(107) Sc₆Pd₂Zn surface (space group I4/mmm, tetragonal) / ML-DFT-LDA / workfunction 3.74 eV
LaSiIO₆ (space group Cmc2₁, orthorhombic) / ML-r²SCAN / Tr(κL)/3 of the isotopically pure material at 300 K (BTE, r2SCAN functional) 2.80 W/mK
trigonal SrGeTeO₆ (11-22)/monoclinic arsenic trisulfide (010) interface / ML-r²SCAN+rVV10 with HSE06 band edges / valence-band edge of SrGeTeO₆ above that of As₂S₃ -2.30 eV
YbZnTeF (space group P4/nmm), (112) surface, from the bulk band edges / ML-HSE / ionisation energy 4.15 eV
amorphous Al36Ge31B24Ti9 oxide / ML-r²SCAN+rVV10 (remark: a learned potential made the glass) / gravimetric density 3.26 g/cm3
S4H3ClSb2 (space group P21/c) / ML-HSE / predicted VBM–CBM gap 2.87 eV
Mn3(PO4)2 (space group P21/c) / ML-r²SCAN+U and HSE06 / ε(0) 10.2
cementite-type Cr₃C (010) covered by tantalum nitride (10-10) [P-6m2], lattice match 2 / ML-r²SCAN+rVV10 (remark: this method failed a lab check) / work per unit area to separate the interface into two free surfaces 4.60 J m-2
(112) CaNi₂As₂ surface (space group I4/mmm, tetragonal) / ML-RPBE / ΔE_CO* (RPBE) -1.10 eV
amorphous Ge34Te33Se33 / ML-r²SCAN+rVV10 (remark: a learned potential made the glass) / energy of formation ΔEf -0.07 eV per atom
monolayer HfS2 on RuAl(110) / ML-r²SCAN+rVV10 / rigid work of separation 1.61 J m-2
gallium arsenide/Al₀.₄₃₇₅Ga₀.₅₆₂₅As₀.₈₁₂₅Sb₀.₁₈₇₅ heterojunction, (110) orientation, at the in-plane lattice constant of Ge / ML-HSE06 + spin-orbit coupling (remark: this method failed a lab check) / valence-band edge of GaAs above that of Al₀.₄₃₇₅Ga₀.₅₆₂₅As₀.₈₁₂₅Sb₀.₁₈₇₅ -0.10 eV
Zr₂Cu₃ (space group I4/mmm, tetragonal) / ML-r²SCAN / plasma energy ħω_p 3.09 eV
Ni₃Sn₄ deposited on cadmium selenide (10-10) / ML-r²SCAN / interface energy per unit area 0.75 J m-2
copper (space group I4/mmm, tetragonal), dilute-limit Sb incorporation / ML-r²SCAN / solution energy referenced to the solute's elemental chemical potential 0.90 eV
Sc2Se3 (space group Fddd), Cr on Sc's site / an ML model of the study of a defect (r²SCAN, against HSE06's band edges, with one trapped carrier's self-interaction removed) (remark: further charges may be stable) / ΔHf of the defect at EF = E_VBM + Eg/2 in its most favorable growth limit 0.24 eV